Estimates, from a fitted model

# ML-estimated bulk modulus B [GPa]; ML-estimated atomic volume [Å³/atom]
rhombohedral Ni3Ga2Se2 [R-3m] 81 15.5
Mg0.2Fe1.8CO4 124 10.3
cubic Rb0.95Cs0.05H [Fm-3m] 10.3 28
Pt0.96Mg0.04 276 15.2
Ca1.01Sn1.01Al0.005Fe0.005Si0.98O5 [C2/c] 121 12.1
Nb4ZrS8 97 18.7
In3CaGeAs5 55 26
Bi3Ga4S10 33.9 24
S0.1Se0.9 14.8 27
Fe2.85O3.84Te0.16 165 10.5
MnTi 128 14.0
S0.96Te0.04 10.1 26
TlSbO4 163 12.7
tetragonal Fe3P0.54S0.46 [I-4] 153 11.9
cubic Cu3InO [Pm-3m] 109 13.0
HNdGe3O8 107 11.9